compound  space group  functional  result
Th9Al3Ir2N6  I4/mcm  ML-DFT (r2SCAN)  D(E_F) 0.424 per eV per atom
CLaPd8Ni2  P6/mmm  ML-DFT (r2SCAN)  worst-axis resistivity scaling figure of merit ρ_0 × λ 25.4 ×10⁻¹⁶ Ω m²
B12H2AgBr2N4  P-1  ML-r2SCAN+rVV10  average sound velocity 2.76 km/s
Y2CuIn8  P4/mmm  ML-DFT (r2SCAN)  dielectric loss factor ε″ at 633 nm wavelength 27.2
Ni4Sc2Rh  I4mm  ML-DFT-PBEsol  net magnetization 0.001 Bohr magnetons per atom
Y6InP2S3  P4/mmm  ML-DFT (r2SCAN)  atomisation energy per atom 5.41 eV/atom
V4ZnRhAu2  C222  ML-DFT (r2SCAN)  elastic constant C66 67.7 GPa
ZrBa4Al5  P4/mmm  ML-DFT (r2SCAN)  elastic constant C44 32.3 GPa